According to ML-r2SCAN+rVV10, tetragonal BaTiO$_3$(100) with a Ca$_4$Bi$_2$O(001) overlayer (remark: this method failed a lab check) has a W$_{sep}$ of 1.15 J m⁻².

According to ML-r2SCAN+rVV10, GaBO$_3$(10$\bar{1}$4) with a VH$_2$(111) overlayer (remark: this method failed a lab check) has a W$_{sep}$ of 0.79 J m⁻².